At the ML-r²SCAN+rVV10 with HSE06 band edges level, the RbAlF4(001)/cubic ZnS(100) interface shows a barrier height for electrons going from the substrate to the film of 4.10 eV. At the ML-r²SCAN+rVV10 with HSE06 band edges level, the TlInS2(0001)/NaBSe2(101) [I-42d] interface, coincidence cell 2 shows a barrier height for electrons going from the substrate to the film of -1.59 eV.